Properties predicted by machine learning for known or invented materials:

Compound  Space group  Case  Functional  Remark  Result
AgPa2F12  P-1  (001) surface  ML-r2SCAN+D4  -  ionisation energy 9.4 eV
Ta44VB90  C2/m  -  ML-r2SCAN, quasi-harmonic to first order  -  αV/3 at 300 K (r2SCAN) 5 10⁻⁶/K
Be4Cd2Se5S  P-4m2, #115  temperature: 300  ML-r2SCAN meta-GGA  -  direction-averaged phonon thermal conductivity of the isotopically pure crystal at 300 K from the Boltzmann transport equation with r2SCAN 11 W/m-K
Si0.54Al0.31Sr0.15O1.28N0.28 glass  -  -  an ML model of a learned potential  -  specific mass 2.9 g/cm³
cubic CoAl2O4(111)/tetragonal CdAs2(110) interface  -  -  ML-r2SCAN+rVV10 with HSE06 band edges  -  valence band offset (CoAl2O4 relative to CdAs2) -1.6 eV
monolayer PbI2 on Ru(11-20)  -  -  ML-r2SCAN+rVV10  -  rigid work of separation 1.8 J/m²
P-31m Ta2N(11-2-1) on Fm-3m SrO(100)  -  -  ML-r2SCAN+rVV10  this method failed a lab check  W_sep 1.4 J/m²
TiO2-SiO2-Ga2O3 glass (molar ratio 73.6:22.8:3.6)  -  -  ML-r2SCAN+rVV10  a learned potential made the glass  gravimetric density 3.5 g/cm³
Al0.125Ga0.875As/Al0.25Ga0.75As0.625Sb0.375 on GaP(001)  -  -  ML-HSE06 + SOC  this method failed a lab check  conduction band offset (Al0.25Ga0.75As0.625Sb0.375 relative to Al0.125Ga0.875As) -0.2 eV
Nb(110)/LaInO3(100) (orthorhombic perovskite structure)  -  -  ML-r2SCAN+rVV10 with HSE06 band edges  -  n-type Schottky barrier height 0.6 eV
RbLa5S8 (20-1)  C2/m, #12  -  ML-r2SCAN meta-GGA  -  ionisation energy 4.8 eV
Th5Si4 (100)  Pnma, #62  -  ML-r2SCAN meta-GGA  -  γ_surf 1.3 J/m²